Within ML-HSE06 on a learned potential's paths, Cu migration by the vacancy mechanism in Cu4SnSi10 (R3m) (charge: 1, path: the easiest) is found to have a migration energy barrier of 0.90 eV. Within ML-r2SCAN meta-GGA, Ge in Cu at 800 K is found to have a grain boundary segregation free energy of -0.38 eV. Within ML-r2SCAN meta-GGA, SrAgGe2 (Cmcm) is found to have a bulk modulus of 59 GPa. Sr2Pd2Ag3 intermetallic (C2/m, No. 12) was studied in ML-r2SCAN meta-GGA, where its heat of formation equals -0.36 eV per atom. Within ML-r²SCAN+rVV10, monolayer HfSe2 on WSi2(110) is found to have an ideal work of separation (unrelaxed) of 0.77 J/m^2. the single-layer arsenene/NiSi2(110) interface was studied in ML-r²SCAN+rVV10, where its ideal work of separation (unrelaxed) equals 0.63 J/m^2. Within ML-r2SCAN meta-GGA, the interface between Mo3Ir and ZrO2 (remark: a learned potential made the glass; this method failed a lab check) is found to have an effective metal work function of 4.13 eV. Within ML-r2SCAN meta-GGA, Er2Y6Be intermetallic (Fm-3m, No. 225) is found to have a G-modulus of 23.9 GPa.